Crystal  Symmetry  Case  Method  Remark  Result
ZnO2  Pa-3  F on O's site  ML-HSE  further charges may be stable  transition level ε(0/−) measured from the VBM 1.01 eV
Sc$_{7}$LiB$_{8}$O$_{4}$  P$\bar{3}$m1, No. 164  (10$\bar{1}$3) facet  ML-r²SCAN  -  surface energy per unit area 1.94 J/m^2
interface between CuAu (101) and NiSi (111)  -  -  ML-r2SCAN+rVV10  this method failed a lab check  work of separation W$_{sep}$ 2.65 J/m^2
Pd$_{2}$La$_{2}$O$_{7}$  P1, No. 1  neutral Pd vacancy, at the Pd-rich extreme  ML-r²SCAN  -  E$_{f}$ 4.32 eV
InCsF$_{4}$  Pbcn, No. 60  -  ML-HSE  -  high-frequency dielectric constant ε$_{∞}$ 2.12
CuCaRaBaO$_{4}$  C2, No. 5  at T = 300 K  ML-r²SCAN  -  lattice thermal conductivity κ$_{pure}$ of isotopically pure material 2.85 W/(m K)
amorphous Ga$_{7}$Ge$_{11}$Se$_{82}$  -  -  ML-r2SCAN+D3  a learned potential made the glass  predicted electronic gap not counting tail states 1.56 eV
Fddd Sc2Se3(001) on P31c Ge3Sb4(10-10)  -  -  ML-r2SCAN+rVV10 with HSE06 band edges  -  valence band step from Ge$_{3}$Sb$_{4}$ to Sc$_{2}$Se$_{3}$ -0.93 eV
Au$_{2}$Cu$_{2}$Mg$_{2}$Rb$_{3}$F$_{17}$  Cmcm, No. 63  -  ML-r²SCAN  -  high-frequency dielectric constant ε$_{∞}$ 2.46
cubic PbTiO$_{3}$ (100) with a tetragonal K$_{2}$HgO$_{2}$ (001) overlayer  -  -  ML-r2SCAN+rVV10 with HSE06 band edges  -  valence band step from PbTiO$_{3}$ to K$_{2}$HgO$_{2}$ -1.14 eV
Co$_{5}$Ta$_{2}$SiN  P$\bar{6}$2m, No. 189  -  ML-r²SCAN  -  K$_{0}$ 264 GPa
rhombohedral Bi$_{3}$Se$_{4}$ (0001) on tetragonal AgGaSe$_{2}$ (101)  -  -  ML-r2SCAN+rVV10 with HSE06 band edges  this method failed a lab check  n-SBH 0.54 eV
Mn$_{11}$As$_{4}$Te$_{5}$  Cmme, No. 67  at T = 300 K  ML-r2SCAN+rVV10  -  lattice thermal conductivity κ$_{pure}$ of isotopically pure material 1.44 W/(m K)
Sc$_{2}$Zr$_{3}$Si$_{3}$  P6$_{3}$/mcm, No. 193  (0001) facet  ML-r²SCAN  -  WF 3.00 eV
amorphous HfO$_{2}$ with a largely disordered Y$_{3}$Al metal gate, interfacial oxygen 2 nm⁻²  -  -  ML-r²SCAN  a learned potential made the glass  unrelaxed work of adhesion 4.09 J/m^2
Tl$_{2}$InN$_{3}$  Cm, No. 8  N on the Tl site, in the growth environment that most promotes this defect  ML-r2SCAN with HSE06 band edges  further charges may be stable  formation energy for E$_{F}$ in the middle of the band gap 2.30 eV
NaRb2CeF6  P21/c  -  ML-r2SCAN+U  -  electron effective mass m* 11.5 m0
YCe$_{3}$Cs$_{4}$S$_{8}$  R$\bar{3}$m, No. 166  interstitial H atom, in the growth environment that most promotes this defect  ML-r2SCAN+rVV10 with HSE06 band edges  further charges may be stable  formation energy for E$_{F}$ in the middle of the band gap 1.30 eV
BaZrTe3  Pnma  -  ML-r2SCAN+U and PBEsol+U  -  high-frequency dielectric constant ε$_{∞}$ 14.9
Cd0.625Mg0.375Te/Cd0.6875Mg0.3125Se0.125Te0.875 on CdTe(001)  -  -  ML-HSE06+SOC  this method failed a lab check  valence band step from Cd$_{0.6875}$Mg$_{0.3125}$Se$_{0.125}$Te$_{0.875}$ to Cd$_{0.625}$Mg$_{0.375}$Te -0.02 eV
GaCuPSe  R3m, No. 160  -  ML-r²SCAN  -  shear elastic modulus 26.7 GPa
a-SiO$_{2}$/a-HfO$_{2}$ interface with Ti–La oxide interlayer (cation ratio 75:25)  -  -  ML-r²SCAN  a learned potential made the glass; this method failed a lab check; the HfO2 is largely crystalline  ΔV$_{th}$ -0.219 V
NiSeO$_{2}$  P2$_{1}$, No. 4  (001) facet  ML-r2SCAN+U  -  VBM depth below vacuum 5.68 eV
tetragonal TiAl$_{3}$ (001) grown on tetragonal ScPO$_{4}$ (110)  -  -  ML-r2SCAN+rVV10  this method failed a lab check  work of separation W$_{sep}$ 1.13 J/m^2
junction between GaAs and GaSb$_{0.375}$P$_{0.625}$ on Ge(110)  -  -  ML-HSE06+SOC  this method failed a lab check  conduction band step from GaAs to GaP$_{0.625}$Sb$_{0.375}$ 0.27 eV
TlIn3(BO3)4  R-3c  -  ML-r2SCAN+rVV10  -  hole eff. mass 2.82 m0
tetragonal HgCdTe$_{2}$ (001) [zincblende (100)] with a tetragonal ZrO$_{2}$ (100) overlayer  -  -  ML-r2SCAN+rVV10 with HSE06 band edges  -  valence band step from HgCdTe$_{2}$ to ZrO$_{2}$ -2.72 eV
CdGeSiSe  R3m, No. 160  Ge_Cd–Cd_Ge double antisite, charge: 0  ML-r2SCAN+rVV10  -  total energy change on exchanging the positions of two nearby atoms 1.47 eV
In$_{2}$Ca$_{4}$N  I4$_{1}$/amd, No. 141  neutral In vacancy, at the In-rich extreme  ML-r²SCAN  -  E$_{f}$ 2.17 eV
Sn$_{4}$Au$_{5}$Sb  R$\bar{3}$m, No. 166  (10$\bar{1}$4) facet  an ML model of the study of adsorption in HSE06+D4 (starting from r2SCAN's structures)  -  adsorption energy of chlorine from HSE06 with the D4 dispersion correction -0.72 eV
MoTi$_{2}$Si  F$\bar{4}$3m, No. 216  -  ML-r²SCAN  -  K$_{0}$ 170 GPa
Sr$_{3}$GeS$_{4}$  Pmmm, No. 47  (111) facet  ML-r2SCAN+rVV10  -  surface energy per unit area 0.53 J/m^2